Estimates for ideal, clean interfaces

| crystal | functional | interface separation energy [J/m^2] |
|---|---|---|
| tetragonal CoPt(001)/tetragonal Y2BiO2(101) junction | ML-predicted r2SCAN+rVV10 | 2.07 |
| cubic YN(100)/cubic BaO(100) junction | ML-predicted r2SCAN+rVV10 | 0.58 |
| hexagonal HfB2(10-11)/hexagonal Pr(0001) junction | ML-predicted r2SCAN+rVV10 | 2.84 |
| R3m InSe(0001) on P63mc BeO(0001)A | ML-predicted r2SCAN+rVV10 | 0.29 |